Approximate values from a learned model for real and hypothetical materials (not simulated directly):

ML-r2SCAN+U and HSE06 predicts that BiW7(P2O7)8 (No. 2) has an ε_∞ of 3.2.
ML-r2SCAN+rVV10 with HSE06 band edges predicts that CuZn(110) bonded to baryte-structured BaSO4(100) has an n-type barrier height of 3.3 eV.
ML-r²SCAN gives Sr5Zr2Al10Si3N20 (P21) a low-frequency dielectric constant of 13.
ML-DD-RSH-CAM predicts that interstitial La in LaO(O2) (Cmcm) (remark: further charges may be stable) has a charge-state transition level (+1/0) referenced to the VBM of 2.8 eV.
ML-HSE06 gives Li3NbO4(211) (No. 31) (from the bulk band edges) an E_vac − E_VBM of 7.8 eV.
ML-r²SCAN predicts that PdTaO3 (C2/m) has a shear elastic modulus of 43 GPa.
ML-r2SCAN+rVV10 predicts that Cu3Au(111) bonded to anti-anatase-structured Mo2N(101) (remark: this method failed a lab check) has an ideal work of separation (W_sep) of 2.8 J/m2.
ML-r²SCAN gives Ti4GeAs7 (No. 6) a free-carrier plasma frequency of 2.4 eV.
ML-r2SCAN+rVV10 on a learned potential's paths gives S migration by the vacancy mechanism in Ca2Si2S5 (Pnma) (charge: -2, path: the easiest) a migration barrier E_m of 0.9 eV.
ML-LDA gives Ni6In2N (No. 225) a shear elastic modulus of 61 GPa.
ML-r²SCAN predicts that LaAuZn3 (No. 63) has a free-carrier plasma frequency of 4.3 eV.
ML-HSE06 predicts that BeInAsS (R3m) has an ε_∞ of 7.5.
ML-r2SCAN with HSE06 band edges gives Pt2Si on 3C-SiC(110) (remark: this method failed a lab check) an n-type barrier height of 0.5 eV.
an ML model of a dielectric-dependent hybrid+SOC gives the Pb0.5Ba0.5SnO3/BiScO3 heterojunction, coherently strained to (001)-oriented BaSnO3 (remark: this method failed a lab check) a valence band offset (first layer relative to the second layer) of -0.7 eV.
ML-r2SCAN+U gives MnCrFe9Ge6O28 (P21) an electron band mass of 15 m_e.
ML-r2SCAN with HSE06 band edges gives Bi on the Zn site in Zn2Ge2AsP3 (No. 5) (at the defect's most favorable μ limit) (remark: further charges may be stable) a formation energy (E_F = E_g/2) of 2.0 eV.